Formula; Symmetry; Case; Theory; Remark; Result
Hg₃Ge₂Bi₁₂Se₂S₂₁; #6; -; ML-r2SCAN+rVV10; -; average LTC at 300 K excluding isotope scattering, from r2SCAN Boltzmann transport calculations 0.7 W/m·K
Rb₅Sc₃; #117; (100) slab; ML-r2SCAN meta-GGA; -; vacuum work function 2.1 eV
bilayer Mn2Ga2S5; -; -; ML-r2SCAN+rVV10; this method failed a lab check; work of separation 0.27 J m-2
Sc3PdH4; P4/mmm; (100) surface; ML-r2SCAN meta-GGA; -; vacuum work function 3.3 eV
MgTe₂H₂₂C₁₃O₆; #160; Te-on-Mg antisite (TeMg); ML-DD-RSH-CAM; further charges may be stable; E(0/-) - E_VBM 4.6 eV
YInO₃(101̄0)/Cu₂ZnSnSe₄(100) stack; -; -; ML-r2SCAN+rVV10; this method failed a lab check; work of separation 0.7 J m-2
CoSn2 on 4H-SiC(0001); -; -; ML-r2SCAN meta-GGA; -; interface energy per unit area 1.4 J m-2
Si₀.₃₇Sb₀.₂Se₀.₃₅S₀.₀₈ glass; -; -; ML-r2SCAN with HSE06's shift; "a learned potential made the glass; this method failed a lab check"; estimated Tauc bandgap E_g 1.3 eV
CuZrTiTe₄; #74; -; ML-r2SCAN meta-GGA; -; ħω_p 1.9 eV
Y₃In₂Sc₃O₁₂; #230; -; ML-r2SCANh; -; ε_∞ 3.8
TbMg(100)/AgAlO₂(101̄0); -; -; ML-r2SCAN+rVV10 with HSE06 band edges; "this method failed a lab check; 4f levels left out"; electron barrier height 0.6 eV
Na₃FeSe₂O₉; #12; -; ML-r2SCAN+U; -; electron effective mass m* 5 mₑ
a-Al₀.₈Tm₀.₂O₁.₅ on top of GaN; -; -; ML-r2SCAN with hybrid band edges; "a learned potential made the glass; this method failed a lab check; 4f levels left out"; CBO (Al₀.₈Tm₀.₂O₁.₅ relative to GaN) 2.3 eV
Re(101̄0)/1L-HfS₂; -; -; ML-r2SCAN+rVV10; -; work of separation without relaxation 2.2 J m-2
Na₂TiS₃; #12; -; ML-r2SCAN meta-GGA; -; r2SCAN high-frequency relative permittivity 7.3
ordered Cd₀.₅Zn₀.₅Sb₂; #76; -; ML-r2SCAN+rVV10; -; shear modulus 20 GPa
a-Sc₀.₇Ga₀.₃O₁.₅ on top of 4H-SiC; -; -; ML-r2SCAN with hybrid band edges; "a learned potential made the glass; this method failed a lab check"; CBO (Sc₀.₇Ga₀.₃O₁.₅ relative to 4H-SiC) 0.4 eV
LiAlSi2As4; I-4; -; ML-r2SCAN meta-GGA; -; shear modulus 37 GPa
ThTi₂N₄; #63; -; ML-r2SCAN meta-GGA; -; estimated band gap E_g 0.0 eV
K₂HgHCl₅; #36; -; ML-r2SCAN+rVV10; -; hole mass 4 mₑ
AgGaSe2; I-42d; neutral Ag vacancy, Ag-rich; ML-r2SCAN meta-GGA; -; E_form 0.6 eV
a-Mg₀.₇Y₀.₃O₁.₁₅ on top of GaN; -; -; ML-r2SCAN with hybrid band edges; "a learned potential made the glass; this method failed a lab check"; CBO (Mg₀.₇Y₀.₃O₁.₁₅ relative to GaN) 1.1 eV
Li₂Hf₃Ti₃TlN₉; #162; -; ML-DFT (PBEsol); -; shear modulus 87 GPa
Sr2N2S; I41/amd; -; ML-r2SCAN meta-GGA; -; shear modulus 34 GPa
CaGaFe₆B₂N; #115; -; ML-r2SCAN, quasi-harmonic to first order; -; r²SCAN orientation-averaged coefficient of linear thermal expansion at 300 K 10 ×10⁻⁶ K⁻¹
GeSi₂O₆; #15; Sb substitutional on Ge (SbGe), Δμ at the growth limit of lowest defect ΔH_f; ML-r2SCAN with HSE06 band edges; further charges may be stable; formation energy ΔE_f with the Fermi level at the center of the bandgap 1.6 eV
CrB₂/InGaP₂(001) stack; -; -; ML-r2SCAN with HSE06 band edges; this method failed a lab check; electron barrier height 0.8 eV
TiTaCo; #63; -; ML-r2SCAN meta-GGA; -; formation energy from the elements -0.2 eV atom⁻¹
KMg6Ti6Zn2Cu7; C2/m; -; ML-HSE06 hybrid DFT; -; estimated band gap E_g 0.0 eV
SrVO3 on 3C-SiC(001); -; -; ML-r2SCAN meta-GGA; -; interface energy per unit area -1.2 J m-2
C₁₂H₁₆F₆As₂O₄P₂; #15; -; ML-r2SCAN+rVV10; -; electron effective mass m* 5 mₑ
Ba₂In₄Ni₃Y; #115; -; ML-r2SCAN meta-GGA; -; bulk modulus K 55 GPa